Estimates for ideal, clean interfaces

{"compound": "P4mm BaTiO3 (110) deposited on I-42d CuInS2 (101)", "method": "ML-estimated r²SCAN+rVV10", "ideal work of separation (W_sep) [J/m2]": 0.8}
{"compound": "Fd-3m LuIr2(111) on P63/mmc MoS2(0001)", "method": "ML-estimated r²SCAN+rVV10", "remark": "this method failed a lab check: work of separation", "ideal work of separation (W_sep) [J/m2]": 1.8}
{"compound": "Cmcm TiSi2 (010) deposited on Pm-3m ZrRu (100)", "method": "ML-estimated r²SCAN+rVV10", "ideal work of separation (W_sep) [J/m2]": 5.1}
{"compound": "I41/a SrWO4 (001) deposited on Pnnm OsP2 (101)", "method": "ML-estimated r²SCAN+rVV10", "ideal work of separation (W_sep) [J/m2]": 0.5}
{"compound": "Ce(111) on LiTaO3(11−20) (lithium niobate structure)", "method": "ML-estimated r²SCAN+rVV10", "remark": "this method failed a lab check: a work of adhesion's change between two substrates", "separation work [J/m2]": 2}
{"compound": "Fm-3m NaCl (100) deposited on R-3m CaCN2 (01-12)", "method": "ML-estimated r²SCAN+rVV10", "ideal work of separation (W_sep) [J/m2]": 0.3}
{"compound": "Fm-3m Pd (111) deposited on F-43m InSb (100)", "method": "ML-estimated r²SCAN+rVV10", "remark": "this method failed a lab check: work of separation", "ideal work of separation (W_sep) [J/m2]": 2.4}
{"compound": "P63mc MoN(11-20) on P4/mmm NbIr(101)", "method": "ML-estimated r²SCAN+rVV10", "ideal work of separation (W_sep) [J/m2]": 4.1}
{"compound": "Fm-3m BaO (100) deposited on P42/mnm CoF2 (100)", "method": "ML-estimated r²SCAN+rVV10", "ideal work of separation (W_sep) [J/m2]": 0.5}
{"compound": "Fm-3m NbC(100) on Pnma PdSi(111)", "method": "ML-estimated r²SCAN+rVV10", "ideal work of separation (W_sep) [J/m2]": 1.7}
{"compound": "Fm-3m NiSi2 (111) deposited on I4/mmm In (110)", "method": "ML-estimated r²SCAN+rVV10", "ideal work of separation (W_sep) [J/m2]": 1.4}
{"compound": "Fm-3m ZrC (100) deposited on Fm-3m Rb2Se (110)", "method": "ML-estimated r²SCAN+rVV10", "remark": "this method failed a lab check: work of separation", "ideal work of separation (W_sep) [J/m2]": 0.5}